Surrogate-model predictions

| Crystal | Symmetry | Case | Theory | Remark | Result |
|---|---|---|---|---|---|
| AlN (aluminum nitride) | #186 | silicon diffusing interstitially, wurtzite, q=+2 | surrogate r²SCAN | - | migration barrier 1.24 eV |
| HfO2 | Pca21 | Ba on Hf's site next to La on Hf's site | ML-estimated HSE06 | shallow levels aren't counted | (-/3-) CTL below the CBM 4.43 eV |
| hexagonal lanthanum oxide | - | calcium–potassium complex (Ca_La–K_La) | ML-estimated HSE06 | - | binding energy Eb ((Ca_La–K_La)′′′ formed from Ca_La′ + K_La′′, positive if bound) -0.12 eV |
| MgO | Fm-3m | interstitial Be next to interstitial Be | ML-HSE06 | - | binding energy Eb ((Be_i–Be_i)× formed from Be_i× + Be_i×, positive if bound) 0.91 eV |
| wurtzite gallium nitride | #186 | barium–chlorine complex (Ba_Ga–Cl_N) | ML-predicted HSE06 | - | binding energy Eb ((Ba_Ga–Cl_N)•• formed from Ba_Ga× + Cl_N••, positive if bound) 0.66 eV |
| zinc-blende ZnS | F-43m | Sn on Zn's site next to interstitial N | ML-HSE06 | shallow levels aren't counted | (+/-) CTL above the VBM 2.45 eV |
| wurtzite beryllium oxide | - | zinc on the beryllium site complexed with a vanadium interstitial | ML-HSE06 | shallow levels aren't counted | (3+/2+) CTL above the VBM 2.39 eV |
| zinc-blende indium phosphide | - | fluorine–beryllium complex (F_P–Be_i) | ML-HSE06 | - | binding energy Eb ((F_P–Be_i)× formed from F_P× + Be_i×, positive if bound) 1.38 eV |
| SiC | F-43m | Cd migration by the vacancy mechanism, 3C, on Si's site, paired with a vacancy of Si, charge -4 | ML-predicted HSE06 | - | migration barrier 4.03 eV |
| diamond (carbon) | - | silicon–beryllium complex (Si_C–Be_i) | ML-predicted HSE06 | - | binding energy Eb (Fermi level at the valence band maximum, positive if bound) -0.11 eV |
| zinc-blende GaAs | F-43m | N on As's site next to Sr on Ga's site | ML-estimated HSE06 | shallow levels aren't counted | acceptor ionization energy (0/-) 0.11 eV |
| diamond cubic silicon | - | iron–hydrogen complex (Fe_i–H_i) | estimated HSE06 | - | binding energy Eb ((Fe_i–H_i)• formed from Fe_i× + H_i•, positive if bound) 0.71 eV |
| alpha-alumina | #167 | iron–sulfur complex (Fe_Al–S_O) | ML-predicted HSE06 | - | binding energy Eb (Fermi level at the valence band maximum, positive if bound) -0.42 eV |
| cubic Y2O3 | Ia-3 | Hf on Y's site next to Ta on Y's site | surrogate HSE06 | shallow levels aren't counted | (2+/+) CTL above the VBM 4.59 eV |
| 2H-tungsten diselenide | #194 | carbon–vacancy complex (C_W–Vac_W) | estimated HSE06 | - | binding energy Eb ((C_W–Vac_W)′′′ formed from C_W′ + Vac_W′′, positive if bound) 0.19 eV |
| sinoite (disilicon dinitride oxide) | - | potassium–chlorine complex (K_Si–Cl_i) | ML-estimated HSE06 | - | binding energy Eb ((K_Si–Cl_i)× formed from K_Si′ + Cl_i•, positive if bound) 2.65 eV |
| HfSiO4 (hafnium silicate) | #141 | beryllium–tantalum complex (Be_Hf–Ta_Hf) | ML-HSE06 | shallow levels aren't counted | (3-/5-) CTL above the VBM 7.11 eV |
| monoclinic zirconia | - | arsenic–fluorine complex (As_O–F_i) | surrogate HSE06 | - | binding energy Eb ((As_O–F_i)••••• formed from As_O••••• + F_i×, positive if bound) 1.65 eV |
| Sc2O3 (scandium oxide) | #206 | diffusion of oxygen-site sulfur via oxygen vacancies, bixbyite, q=+2 | ML-predicted HSE06 | - | migration barrier 1.77 eV |
| CuAu-type In0.5Ga0.5As | - | silver–nitrogen complex (Ag_Ga–N_As), ordered mixed crystal | estimated HSE06 | - | binding energy Eb ((Ag_Ga–N_As)× formed from Ag_Ga× + N_As×, positive if bound) 0.43 eV |
| InGaZnO4 (IGZO) | #10 | beryllium–phosphorus complex (Be_Zn–P_In), ordered mixed crystal | estimated HSE06 | - | binding energy Eb ((Be_Zn–P_In)•• formed from Be_Zn× + P_In••, positive if bound) 0.22 eV |
| alpha-quartz germanium dioxide | #152 | lanthanum–sodium complex (La_Ge–Na_i) | ML-HSE06 | - | binding energy Eb ((La_Ge–Na_i)′′ formed from La_Ge′ + Na_i′, positive if bound) 0.23 eV |
| ordered Hf0.5Zr0.5O2 | #7 | tantalum diffusing interstitially, ordered ferroelectric, q=+2 | ML-estimated r²SCAN | - | migration barrier 2.32 eV |
| monoclinic gallium oxide | - | carbon–copper complex (C_O–Cu_i) | estimated HSE06 | shallow levels aren't counted | (5+/3+) CTL above the VBM 1.87 eV |